Neural-network predictions for real and hypothetical materials (not first-principles results).

| Compound | Space group | System | Method | Remark | Transition level above valence band (0/-1) [eV] |
|---|---|---|---|---|---|
| CaHfN2 | #61 | Li incorporated on the Ca sublattice (Li(Ca)) | ML-HSE | further charges may be stable | 0.11 |
| BaO2 | #139 | Cl incorporated on the O sublattice (Cl(O)) | ML-HSE | further charges may be stable | 1.77 |
| Be5Te3S2 | #119 | Ta incorporated on the Be sublattice (Ta(Be)) | ML-HSE | further charges may be stable | 2.41 |
| K2ZrWN4 | #82 | Cr incorporated on the K sublattice (Cr(K)) | ML-r²SCAN with HSE06 band edges | further charges may be stable | 2.78 |
| Zn4NiS5 | #13 | missing Ni atom (v(Ni)) | ML-r²SCAN+rVV10 with HSE06 band edges | further charges may be stable | 0.85 |
| Cu2MgSiTe3S | Cm | O on Te's site | ML-r²SCAN+rVV10 with HSE06 band edges | further charges may be stable | 1.42 |
| Ga2ScN3 | Imm2 | Ga vacancy | ML-r²SCAN with HSE06 band edges | further charges may be stable | 1.52 |
| AgBTeSe | #9 | missing Ag atom (v(Ag)) | ML-r²SCAN+rVV10 with HSE06 band edges | further charges may be stable | 0.04 |